Machine-learning estimates, not calculations

Calculations on S_int [-2] in rhombohedral LaAlO3 with ML-estimated r2SCAN yield a migration barrier of 1.46 eV.
Calculations on a single Hf atom replacing Al as a nearest neighbour of one As atom in place of a host N atom in wurtzite AlN with ML-HSE06 (remark: shallow levels aren't counted) yield a 0/-1 level, VBM-referenced of 5.12 eV.
With surrogate HSE06, we obtain for Mo on Ga's site next to Sc on Ga's site in beta-Ga2O3 (remark: shallow levels aren't counted) a transition level above valence band (+2/+1) of 2.04 eV.
Calculations on As on Hf's site next to In on Hf's site in monoclinic HfO2 with ML-HSE06 yield a charge-neutral pair binding energy of 3.36 eV.